Please note that all values here are machine-learned estimates of the indicated method's results, not actual calculations or measurements. Some random noise has been added.

For reference, the ML-r²SCAN+rVV10 relaxed interfacial work of separation for the In(101)/TaN(110) (rock salt structure) boundary decorated with B at a coverage of 0.45 ML (remark: this method has passed no lab check, and failed one on pairs that react) is 1.8 J/m².
If ML-HSE is used for a chlorine dopant on an arsenic site paired with interstitial zinc (Cl(As)–Zn(i)) in zinc-blende aluminum arsenide (F-43m, No. 216), the resulting binding energy (positive if they attract) (between neutral defects) is 0.8 eV.
In ML-r²SCAN, the dopant segregation energy associated with one Ag atom in an interstitial position at the interface of HfOs on Si(110) (remark: an idealized interface) is -2.1 eV.
For Ge-site Sc adjacent to Zn at an interstitial site in zinc-blende Si0.5Ge0.5 (F-43m, alloy with ordered site occupancy), the ML-HSE binding energy of the complex for neutral pair from neutral constituents (energy released on pairing) is about 3.8 eV.
According to ML-HSE, the complex binding energy (isolated defects minus complex) for neutral pair from neutral constituents for a defect pair of a N-on-Ge substitution and the Co interstitial in zinc-blende Si₀.₅Ge₀.₅ (an ordered alloy) equals 2.0 eV.
The entry for Tl(0001) in contact with Zr-terminated Zr₂SnC(0001) (211 MAX type) across an interface containing 4.4 atoms/nm² of B (remark: not checked against measurements) records the ML-r²SCAN relaxed separation work (lower of the values for leaving the impurity on the film or on the substrate) as 1.8 J/m².
